Estimates, from a fitted model

compound | ML-estimated elastic constant C44 [GPa]
Br2Fe7 | 26
Rb0.2Li0.8BO2 | 22
Co4EuP12 (Im-3) | 100
samarium trihydride | 42
CrCoPd | 110